# A fitted model's guesses (not calculations)

InSe(0001) (P-6m2) deposited on tetragonal Ta3B2(111) | ML-r2SCAN+rVV10 (remark: this method failed a lab check) | work of separation: 1.87 J/m^2
A15 Nb3Te(100) deposited on TiO2(100) (P42/mnm) | ML-r2SCAN+rVV10 (remark: this method failed a lab check) | work of separation: 2.07 J/m^2
cubic TaN(100) deposited on cubic Li2AgSb(110) | ML-r2SCAN+rVV10 (remark: this method failed a lab check) | work of separation: 1.27 J/m^2
hexagonal V2AlC(0001) deposited on hexagonal AlN(10-10) | ML-r2SCAN+rVV10 (remark: this method failed a lab check) | work of separation: 3.11 J/m^2
P63/mmc InSe(0001) on Cmcm HfSi2(010) | ML-r2SCAN+rVV10 (remark: this method failed a lab check) | work of separation: 1.27 J/m^2
C2/m NbAs2(20-1) on Cmce Ga(001) | ML-r2SCAN+rVV10 (remark: this method failed a lab check) | work of separation: 1.54 J/m^2
orthorhombic InBr(010) deposited on cubic CaF2(111) | ML-r2SCAN+rVV10 (remark: this method failed a lab check) | work of separation: 0.26 J/m^2
cubic SnF3(110) deposited on rock-salt MgO(100) | ML-r2SCAN+rVV10 (remark: this method failed a lab check) | work of separation: 0.53 J/m^2
hcp Tl(0001) deposited on cubic CaO(100) | ML-r2SCAN+rVV10 (remark: this method failed a lab check) | work of separation: 0.53 J/m^2
monoclinic Pd5B2(100) deposited on rhombohedral SbI3(0001) | ML-r2SCAN+rVV10 (remark: this method failed a lab check) | work of separation: 0.94 J/m^2
Pm-3m VIr3(100) on P-3m1 SrZn2As2(10-11) | ML-r2SCAN+rVV10 (remark: this method failed a lab check) | work of separation: 2.31 J/m^2
Pm-3m CuAu3(110) on P21/c ZrO2(111) | ML-r2SCAN+rVV10 (remark: this method failed a lab check) | work of separation: 1.10 J/m^2
cubic V3Si(100) deposited on wurtz-stannite Cu2MgSiS4(010) | ML-r2SCAN+rVV10 (remark: this method failed a lab check) | work of separation: 2.10 J/m^2
orthorhombic KAs(001) deposited on zircon-type CaCrO4(101) | ML-r2SCAN+rVV10 (remark: this method failed a lab check) | work of separation: 0.80 J/m^2
orthorhombic Cs2P3(111) deposited on ε-GaSe(0001) | ML-r2SCAN+rVV10 (remark: this method failed a lab check) | work of separation: 0.20 J/m^2
cubic Cu3Au(111) deposited on tetragonal Li2CN2(101) | ML-r2SCAN+rVV10 (remark: this method failed a lab check) | work of separation: 0.56 J/m^2